Formula	Space group	Functional	VB spin splitting [meV]
In5O5Br	Pmn21	ML-r²SCAN + SOC	0.32
spinel Y<sub>2</sub>MgTe<sub>4</sub>	-	ML-r²SCAN + SOC	0.00
InNb<sub>2</sub>Rh<sub>3</sub>Sb<sub>3</sub>	Cc	ML-r²SCAN + SOC	7.61
NaPaTe<sub>3</sub>	R-3	ML-r²SCAN + SOC	0.00
Fr7Al(CO3)2(HCO3)2F4	P-1	ML-r²SCAN + SOC	0.00
Tl2CaF8	C2/m	ML-r²SCAN + SOC	0.00
PdP<sub>2</sub>O<sub>6</sub>	C2/c	ML-r²SCAN + SOC	0.00
AgZn<sub>2</sub>BiTe<sub>4</sub>	I-42m	ML-r²SCAN + SOC	38.97
LaMgScO<sub>4</sub>	Fd-3m	ML-r²SCAN + SOC	0.00
NaScSi<sub>3</sub>O<sub>8</sub>	P-1	ML-r²SCAN + SOC	0.00
C<sub>28</sub>H<sub>26</sub>N<sub>4</sub>O<sub>4</sub>	P-1	ML-r²SCAN + SOC	0.00
Ba<sub>2</sub>Ag<sub>2</sub>Se<sub>3</sub>	C2/m	ML-r²SCAN + SOC	0.00
K6H2Br3Cl	C2/m	ML-r²SCAN + SOC	0.00
Rb<sub>2</sub>CaMg<sub>2</sub>O<sub>4</sub>	I-42d	ML-r²SCAN + SOC	0.14
N<sub>15</sub>H<sub>11</sub>FO	Cc	ML-r²SCAN + SOC	0.01
PAuF8	P21/m	ML-r²SCAN + SOC	0.00
Rb<sub>10</sub>P<sub>2</sub>I<sub>2</sub>Br<sub>4</sub>O<sub>7</sub>	Immm	ML-r²SCAN + SOC	0.00
Sr<sub>4</sub>Y<sub>3</sub>Al<sub>4</sub>BiSe<sub>16</sub>	P2<sub>1</sub>/m	ML-r²SCAN + SOC	0.00
MgSr2CuCl8	Pmmm	ML-r²SCAN + SOC	0.00
ordered Rb<sub>2.5</sub>K<sub>0.5</sub>Bi	P2<sub>1</sub>	ML-r²SCAN + SOC	8.85
BaB<sub>2</sub>C<sub>2</sub>	I4/mcm	ML-r²SCAN + SOC	0.00
Bi<sub>2</sub>Mo<sub>3</sub>O<sub>9</sub>(TeO<sub>3</sub>)	P2<sub>1</sub>/c	ML-r²SCAN + SOC	0.00
Na2(OH3)2B12H12	P-3m1	ML-r²SCAN + SOC	0.00
ordered Ti<sub>0.5</sub>Zr<sub>0.5</sub>S<sub>3</sub>	Pm	ML-r²SCAN + SOC	0.08